# ML estimates for known or invented materials

When CuGe2MnSe5 in Cmc2_1 is calculated with ML-r2SCAN, the plasma frequency is 1.88 eV.
When NiAs2Pd2Pt in P-3m1 is calculated with ML-r2SCAN, the plasma frequency is 5.32 eV.
We ran ML-r2SCAN on La3Hf10Nb6Al4Zn2 in Pmm2 and found that its plasma frequency is 2.64 eV.
We ran ML-r2SCAN on Mg4Al3 in P6/mmm and found that its plasma frequency is 7.71 eV.
When Co3Mg5Ni2O2Te3 in C2 is calculated with ML-r2SCAN, the plasma frequency is 1.28 eV.
When the Sr-Sn compound Sr8Sn in I4/mmm is calculated with ML-r2SCAN, the plasma frequency is 1.78 eV.
When the Y-Zn-Pd-Pt compound Y2Zn12Pd2Pt5 in P-4m2 is calculated with ML-r2SCAN, the plasma frequency is 4.46 eV.
When the Zn-In-Fe-Ag compound Zn13In3Fe24Ag6 in R3m is calculated with ML-r2SCAN, the plasma frequency is 4.45 eV.